Output of a DFT surrogate for real and hypothetical materials (not calculations)

| crystal | method | remark | unrelaxed work of separation [J/m²] |
|---|---|---|---|
| crystalline HfTi electrode on a-HfSiO4 | ML-r2SCAN | a learned potential made the glass | 3.40 |
| crystalline Zr3ScN4 electrode on a-ZrO2 | ML-r2SCAN | a learned potential made the glass | 2.49 |
| crystalline MoNi electrode on a-SiO2 | ML-r2SCAN | a learned potential made the glass | 1.46 |
| Bi3Ba electrode on a-Al2O3 | ML-r2SCAN | a learned potential made the glass | 1.07 |
| Cd3Sb electrode on a-Al2O3 | ML-r2SCAN | a learned potential made the glass | 0.57 |
| crystalline IrNi electrode on a-ZrO2 | ML-r2SCAN | a learned potential made the glass | 1.62 |
| MnSb electrode on a-ZrO2, with 2 interfacial O atoms per nm² | ML-r2SCAN | a learned potential made the glass | 1.41 |
| crystalline AlV electrode on a-Al2O3 | ML-r2SCAN | a learned potential made the glass | 1.97 |
| TcTi on amorphous HfO2 | ML-r2SCAN | a learned potential made the glass | 3.31 |
| crystalline Zr3MoN4 electrode on a-HfSiO4, with 2 interfacial O atoms per nm² | ML-r2SCAN | a learned potential made the glass | 2.93 |
| Be3Bi on amorphous SiO2 | ML-r2SCAN | a learned potential made the glass | 0.55 |
| GaY electrode on a-SiO2 | ML-r2SCAN | a learned potential made the glass | 2.21 |